Surrogate-model predictions for possibly hypothetical materials (not calculations).

Task: estimate the ML-r2SCAN meta-GGA result for MgSe2O7 (P-1, No. 2).
Answer: r2SCAN electronic dielectric constant 2.58

Task: estimate the ML-r2SCAN meta-GGA result for YAlTe3 (R-3, No. 148).
Answer: electronic dielectric constant 8.4

Task: estimate the ML-r²SCANh result for NaAg (Fm-3m, No. 225).
Answer: electronic dielectric constant 8.2

Q: What does ML-HSE06, on the structure from r²SCAN give for GdDyGa2O6 (P21/m, No. 11)?
A: The ion-clamped dielectric constant from the HSE06 hybrid functional is 4.09.

Q: What does ML-PBE0 give for Ba7SrCaNb12O15(CN2)6N8 (P1, No. 1)?
A: The electronic dielectric constant is 5.05.

Task: estimate the ML-HSE06 hybrid DFT result for Pb2IrPoO6 (C2/m, No. 12).
Answer: electronic dielectric constant 9.0

Task: estimate the ML-HSE06 hybrid DFT result for Eu2TiSnO6F2 (C2/m).
Answer: electronic dielectric constant 3.85

Q: What does ML-HSE06 hybrid DFT give for SrGeN2 (R-3c, No. 167)?
A: The electronic dielectric constant is 4.82.